Estimated by a model fitted to DFT

Formula; Theory; Remark; Work per unit area to separate the interface into two free surfaces [J m-2]
Fddd Ag2SeO4(011) on P42/mnm MnF2(100); ML-r2SCAN+rVV10; -; 0.62
Cmcm ScSi(010) on Fm-3m HfO2(110); ML-r2SCAN+rVV10; this method failed a lab check: work of separation; 2.15
tetragonal CrO₂(100) with a L10 MnPt(101) overlayer; ML-r2SCAN+rVV10; -; 2.42
pyroxene-type BiGaO₃(100) with an orthorhombic W₂C(010) overlayer; ML-r2SCAN+rVV10; this method failed a lab check: work of separation; 2.89
trigonal SrMg₂As₂(10-11) with a c-BN(110) overlayer; ML-r2SCAN+rVV10; -; 0.58
Pu2C3-type Y₂C₃(110) with a cubic CoAl(100) overlayer; ML-r2SCAN+rVV10; -; 3.55
trigonal Sm₂O₂S(01-11) with a cubic KMgF₃(110) overlayer; ML-r2SCAN+rVV10; -; 0.9
rhombohedral AgScO₂(01-12) with a rhombohedral CuRhO₂(10-14) overlayer; ML-r2SCAN+rVV10; -; 2.33
hexagonal GaN(10-10) with a trigonal ZrTe₂(0001) overlayer; ML-r2SCAN+rVV10; this method failed a lab check: work of separation; 0.43
marcasite-type NiSb₂(101) with a cubic Cu₃Au(111) overlayer; ML-r2SCAN+rVV10; -; 1.85
cubic ZnS(110) with a TiSi₂(021) (Cmcm) overlayer; ML-r2SCAN+rVV10; this method failed a lab check: work of separation; 0.87
Pbcn Mo2C(101) on P-6m2 NbN(10-10); ML-r2SCAN+rVV10; -; 3.44
monoclinic HfO₂(10-1) with a monoclinic Nb₂Se(001) overlayer; ML-r2SCAN+rVV10; this method failed a lab check: work of separation; 1.11
I4/mmm Rb2HgO2(001) on Fm-3m LiBr(100); ML-r2SCAN+rVV10; -; 0.23
tetragonal K₂MgH₄(001) with a tetragonal Hf₃Ge₂(111) overlayer; ML-r2SCAN+rVV10; this method failed a lab check: work of separation; 0.71
P63/mcm Sc5Ge3(0001) on I4/mmm Bi2O2Te(101); ML-r2SCAN+rVV10; this method failed a lab check: work of separation; 2.75